# Values estimated by a neural network

With ML-r²SCAN, we obtain for non-crystalline Si0.7Y0.23Ti0.07O1.32N0.37 (remark: a learned potential made the glass) a predicted gap with tail states of 2.63 eV.

With ML-HSE, we obtain for melt-quenched amorphous Si28.1Ta7.9O40.3N23.7 (remark: a learned potential made the glass) a predicted gap with tail states of 3.28 eV.

Calculations on amorphous Ti61Si30Y9 oxide with ML-r²SCAN (remark: a learned potential made the glass) yield a predicted gap with tail states of 3.01 eV.

Calculations on amorphous Al68Mg20Si12 oxide with ML-r²SCAN (remark: a learned potential made the glass) yield a predicted gap with tail states of 4.03 eV.

Calculations on melt-quenched amorphous Si30.3Ti4Sr1.8O51.1N12.8 with ML-HSE (remark: a learned potential made the glass) yield a predicted gap with tail states of 3.42 eV.

With ML-r²SCAN+D3, we obtain for amorphous Te8Si12S80 (remark: a learned potential made the glass) a predicted gap without tail states of 2.07 eV.

Calculations on melt-quenched amorphous Te-As-Se-Ga (14 at.% As, 12 at.% Se and 7 at.% Ga, balance Te) with ML-HSE (remark: a learned potential made the glass) yield a predicted gap without tail states of 1.29 eV.

Calculations on amorphous As25Sb6Se69 with ML-HSE (remark: a learned potential made the glass) yield a predicted gap without tail states of 2.02 eV.

With ML-r²SCAN, we obtain for amorphous Si72Al28 oxynitride with 19% N (remark: a learned potential made the glass) a predicted gap with tail states of 3.97 eV.

Calculations on melt-quenched amorphous Si28.1Ti6.7La2.6O40.7N21.9 with ML-r²SCAN (remark: a learned potential made the glass) yield a predicted gap with tail states of 2.02 eV.

Calculations on melt-quenched amorphous yttrium scandium silicon magnesium oxide (Y0.39Sc0.3Si0.26Mg0.05O1.605) with ML-HSE (remark: a learned potential made the glass) yield a predicted gap with tail states of 5.42 eV.

With ML-r²SCAN, we obtain for amorphous Si62Al35Ti3 oxide (remark: a learned potential made the glass) a predicted gap with tail states of 3.59 eV.

Calculations on melt-quenched amorphous Sb-As (42 at.% As, balance Sb) with ML-HSE (remark: a learned potential made the glass) yield a predicted gap without tail states of 1.28 eV.

Calculations on amorphous Sb87Ti13 oxynitride with 28% N with ML-r²SCAN (remark: a learned potential made the glass) yield a predicted gap with tail states of 1.95 eV.

With ML-r²SCAN, we obtain for melt-quenched amorphous Si-Al-Y-O (cation ratio Si:Al:Y = 79:13:8) (remark: a learned potential made the glass) a predicted gap with tail states of 4.88 eV.

With ML-r²SCAN+D3, we obtain for amorphous Ta32Se52Sb16 (remark: a learned potential made the glass) a predicted gap without tail states of 1.85 eV.

Calculations on melt-quenched amorphous S-Ge-Se (37 at.% Ge and 23 at.% Se, balance S) with ML-r²SCAN+D3 (remark: a learned potential made the glass) yield a predicted gap without tail states of 1.92 eV.

Calculations on amorphous Si95Al3Y2 oxynitride with 6% N with ML-HSE (remark: a learned potential made the glass) yield a predicted gap with tail states of 5.45 eV.

Calculations on melt-quenched amorphous aluminum germanium strontium titanium oxide (Al0.39Ge0.37Sr0.15Ti0.09O1.655) with ML-HSE (remark: a learned potential made the glass) yield a predicted gap with tail states of 4.85 eV.

Calculations on melt-quenched amorphous silicon aluminum yttrium oxide (Si0.58Al0.32Y0.1O1.79) with ML-r²SCAN (remark: a learned potential made the glass) yield a predicted gap with tail states of 4.65 eV.

Calculations on amorphous Sb63Y24Ta13 oxynitride with 36% N with ML-r²SCAN (remark: a learned potential made the glass) yield a predicted gap with tail states of 2.25 eV.

Calculations on melt-quenched amorphous S-As-Ga (26 at.% As and 15 at.% Ga, balance S) with ML-r²SCAN+D3 (remark: a learned potential made the glass) yield a predicted gap without tail states of 1.85 eV.

Calculations on amorphous As95Y5 oxide with ML-HSE (remark: a learned potential made the glass) yield a predicted gap with tail states of 4.37 eV.

With ML-HSE, we obtain for melt-quenched amorphous S-As-Ge (28 at.% As and 16 at.% Ge, balance S) (remark: a learned potential made the glass) a predicted gap without tail states of 2.71 eV.